Formula & Symmetry & Theory & Result \\
\hline
Fm-3m SrSe(100) on F-43m ZrCoBi(110), fit 2 & - & ML-r2SCAN+rVV10 with HSE06 band edges & valence band lineup (SrSe measured from ZrCoBi) -1.88 eV \\
PtHfRuZn & P63/mcm & ML-r²SCAN & plasma energy ħω_p 3.38 eV \\
(100) ZnGa₂ZrN₄ surface & No. 7 & ML-r²SCAN & IP 5.28 eV \\
cubic MgS(100)/tetragonal CuInSe₂(101) heterojunction & - & ML-r2SCAN+rVV10 with HSE06 band edges & valence band lineup (MgS measured from CuInSe₂) -0.98 eV \\